Machine-learning estimates for known or invented materials (not simulated directly).

glassy Ga-S-Ge-Si-Se (30 at.% S, 16 at.% Ge, 8 at.% Si and 5 at.% Se, balance Ga) by ML-HSE06 (remark: a learned potential made the glass) → predicted electronic band gap ignoring tail states 2.12 eV
glassy Te-As-S (37 at.% As and 20 at.% S, balance Te) by ML-HSE06 (remark: a learned potential made the glass) → predicted electronic band gap ignoring tail states 1.58 eV